InSi6Sn3Sb4 (R-3, rhombohedral) was studied in ML-r2SCAN+rVV10, where its reflectance (dip in reflectance) equals 46.7 %.
CdCu2As2 (P4/nmm, tetragonal) was studied in ML-r²SCAN, where its reflectance (dip in reflectance) equals 37.5 %.
Within ML-r²SCAN, MnNbSbN (P-6m2, hexagonal) is found to have a reflectance (dip in reflectance) of 50.0 %.
TiNi5Ga2 (P63/m) was studied in ML-r²SCAN, where its reflectance (dip in reflectance) equals 53.5 %.
Within ML-r²SCAN, Sr2MgGa4Cu3 (P-4m2, tetragonal) is found to have a reflectance (dip in reflectance) of 39.3 %.
Within ML-r²SCAN, LaMg4Pd2 (Cmmm, orthorhombic) is found to have a reflectance (dip in reflectance) of 48.3 %.
Within ML-r²SCAN, ZnP (P63/mmc, hexagonal) is found to have a reflectance (dip in reflectance) of 26.4 %.
La2PtZn7 (P-4m2) was studied in ML-r²SCAN, where its reflectance (dip in reflectance) equals 50.0 %.
Within ML-r²SCAN, BaIrGa (P4/nmm, tetragonal) is found to have a reflectance (dip in reflectance) of 38.5 %.
Within ML-r2SCAN+rVV10, CuSe (Cmcm, orthorhombic) is found to have a reflectance (dip in reflectance) of 16.8 %.
Within ML-r2SCAN+rVV10, Ag3Br3F (Cmcm, orthorhombic) is found to have a reflectance (dip in reflectance) of 4.5 %.
Within ML-r²SCAN, TaNiRhZr (I-4m2, tetragonal) is found to have a reflectance (dip in reflectance) of 47.2 %.
Mg5Ir2Pd (Pbam, orthorhombic) was studied in ML-r²SCAN, where its reflectance (dip in reflectance) equals 49.8 %.
Within ML-r²SCAN, Sc3In11 (Immm, orthorhombic) is found to have a reflectance (dip in reflectance) of 64.5 %.
Within ML-r²SCAN, Zr2Fe3As4Se4 (Amm2, orthorhombic) is found to have a reflectance (dip in reflectance) of 43.0 %.
LaPdGa (R3m, rhombohedral) was studied in ML-r²SCAN, where its reflectance (dip in reflectance) equals 39.4 %.
Within ML-r²SCAN, Ba5Ir6O18 (Im-3, cubic) is found to have a reflectance (dip in reflectance) of 8.9 %.
Ba4IrPtAg2 (P2/m) was studied in ML-r²SCAN, where its reflectance (dip in reflectance) equals 36.1 %.
Within ML-r²SCAN, Ca2RhIrSn4 (I4/mcm, tetragonal) is found to have a reflectance (dip in reflectance) of 43.4 %.
Ca2ZnSi2Ni2Pt3 (I4/mmm) was studied in ML-r²SCAN, where its reflectance (dip in reflectance) equals 48.2 %.
Ta4GeC2 (Cmcm, orthorhombic) was studied in ML-r²SCAN, where its reflectance (dip in reflectance) equals 45.9 %.
Within ML-r²SCAN, Y2Cu4Zn5 (Immm, orthorhombic) is found to have a reflectance (dip in reflectance) of 45.1 %.
Within ML-r²SCAN, Ac2Zn2C3 (I41/acd, tetragonal) is found to have a reflectance (dip in reflectance) of 37.5 %.
PrAuIn (P63/mmc) was studied in ML-r²SCAN, where its reflectance (dip in reflectance) equals 40.4 %.
BaTmCr3Re3B24 (P3m1, trigonal) was studied in ML-r²SCAN, where its reflectance (dip in reflectance) equals 41.3 %.
CrSc2N (P4/nmm, tetragonal) was studied in ML-r²SCAN, where its reflectance (dip in reflectance) equals 36.2 %.
Ba2PdSn3 (P6/mmm, hexagonal) was studied in ML-r²SCAN, where its reflectance (dip in reflectance) equals 37.5 %.
Within ML-r²SCAN, MnGe2 (I4/mmm, tetragonal) is found to have a reflectance (dip in reflectance) of 55.4 %.
Within ML-r²SCAN, Mg12Be10Co6Ir9Ru3 (Fm-3m, cubic) is found to have a reflectance (dip in reflectance) of 49.7 %.
Mg20V12RuRh4W3 (R-3m, rhombohedral) was studied in ML-r²SCAN, where its reflectance (dip in reflectance) equals 54.2 %.
Within ML-r2SCAN+rVV10, PrInTe (P4/nmm, tetragonal) is found to have a reflectance (dip in reflectance) of 32.7 %.
YCu4P2 (P42/mnm, tetragonal) was studied in ML-r²SCAN, where its reflectance (dip in reflectance) equals 41.4 %.